CHCsN₂ in #19 | ML-r2SCAN+rVV10 | electron effective mass 0.68 m_e
KGaSe3 in P4/nbm | ML-r2SCAN+rVV10 | electron effective mass 0.46 m_e
(HfF₄)₂CuBr₄·2H₂O in #136 | ML-r2SCAN+rVV10 | electron effective mass 21.7 m_e
Na₂ThBr₆ in #14 | ML-r2SCAN+rVV10 | electron effective mass 26.3 m_e
FeTe₂O₈(NO₂) in #12 | ML-r2SCAN+U+rVV10 | electron effective mass 3.3 m_e
CaMo₃O₈ in #12 | ML-r2SCAN+U | electron effective mass 1.97 m_e
Al2GeO4F2 in Pnma | ML-r2SCAN meta-GGA | electron effective mass 0.47 m_e
AgH5P2O6 in Cc | ML-r2SCAN meta-GGA | electron effective mass 1.19 m_e